Approximate values: calculated results with some random noise added.

For a fluorine–nitrogen defect pair (F$_\text{O}$–N$_\text{O}$) in HfZrO$_{4}$ (Pc, ordered alloy), we find the approximate r²SCAN lowest energy found relative to the nearest-neighbour configuration for defects 4.6 Å apart in charge state 0 to be 0.24 eV.
The φ$_{Bn}$ that approximate r2SCAN+rVV10 with HSE06 band edges assigns to the TiAl(110)/KErS$_{2}$(0001) contact (remark: this method failed a lab check: a barrier's change between two metals on one substrate; 4f levels left out) is 2.7 eV.
Result for migration of the copper interstitial in monoclinic HfO$_{2}$ (2+ charge state, unpaired electrons: 1), approximate HSE level, three-dimensional migration energy: about 3.12 eV.
If approximate r2SCAN+rVV10 with HSE06 band edges is used for MgMoN$_{2}$(10$\bar{1}$0) deposited on AlInN$_{2}$(100) [wurtzite (11-20)], the resulting valence band lineup (MgMoN$_{2}$ measured from AlInN$_{2}$) is 1.76 eV.
The approximate r²SCAN interface segregation energy with respect to a bulk-like site in Si$_{0.5}$Ge$_{0.5}$ for the Si$_{0.5}$Ge$_{0.5}$/Si(001) heterojunction with S on an interfacial Ge or Si site (1.69×10¹⁴ cm⁻²) (remark: the alloy is an ordered stand-in) is about 0.0 eV.
The short answer is that the approximate HSE binding energy of the complex for neutral pair from neutral constituents (positive if bound) for a zinc–hydrogen defect pair (Zn$_\text{Ga}$–H$_\text{i}$) in ZB GaAs is 2.10 eV.
